amorphous O61H39 at 2.654 g/cm³ by ML-r²SCAN+rVV10 (remark: a learned potential made the glass) → formation energy relative to the pure elements -0.64 eV per atom
a-AgGeTeSe (atomic ratio Ag:Ge:Te:Se = 6:9:19:66) by ML-r²SCAN+rVV10 (remark: a learned potential made the glass) → formation energy relative to the pure elements 0.02 eV per atom
amorphous H36Ga48B13Y3 at 1.777 g/cm³ by ML-r²SCAN+rVV10 (remark: a learned potential made the glass) → formation energy relative to the pure elements 0.02 eV per atom
amorphous La79Si21 oxide by ML-r²SCAN+rVV10 (remark: a learned potential made the glass) → formation energy relative to the pure elements -3.61 eV per atom
CoWP amorphous alloy (atomic ratio Co:W:P = 89:3:8) by ML-r²SCAN (remark: a learned potential made the glass) → formation energy relative to the pure elements 0.06 eV per atom
a-Ta13.2Zr9.3P7.5O70.1 by ML-r²SCAN+rVV10 (remark: a learned potential made the glass) → formation energy relative to the pure elements -3.07 eV per atom
amorphous Ta82N18 oxynitride with 25% N by ML-r²SCAN+rVV10 (remark: a learned potential made the glass) → formation energy relative to the pure elements -2.47 eV per atom
a-Hf26.3Ba6.5Al3.2O64 by ML-r²SCAN+rVV10 (remark: a learned potential made the glass) → formation energy relative to the pure elements -3.64 eV per atom